## WGa3 (Pmmn)
ML-DFT (r2SCAN) results
remark: without LO-TO splitting
ω_max(Γ): 265 cm^-1